# Learned estimates of DFT results for real and hypothetical materials

V5Fe4Co (P4/mmm) was studied in ML-r2SCAN, where its ħω_p equals 4.15 eV.
Y3GaN (Cmcm) was studied in ML-r2SCAN, where its ħω_p equals 2.66 eV.
Within ML-r2SCAN, Mn2PuO2Te2 (C2/m) is found to have a ħω_p of 0.99 eV.
Within ML-r2SCAN, SrSi5Bi3 (Cmcm) is found to have a ħω_p of 3.43 eV.
Within ML-r²SCAN+rVV10, La2YInN (P4/mmm) is found to have a ħω_p of 3.12 eV.
Within ML-r2SCAN, Re5Sb2As2Pd8 (Pmmn) is found to have a ħω_p of 2.76 eV.
Within ML-r2SCAN, Y12Fe6In (Im-3) is found to have a ħω_p of 1.61 eV.
Within ML-r2SCAN, Hf4CdPt2Se4 (P1) is found to have a ħω_p of 1.31 eV.